In CoEuGa$_{4}$ (Cmcm, orthorhombic) the ML-estimated electrical resistivity ρ is 4.1 microhm-centimetres at room temperature.

In La$_{11}$Pd$_{4}$Tl$_{9}$ the ML-estimated electrical resistivity ρ is 110 microhm-centimetres at room temperature.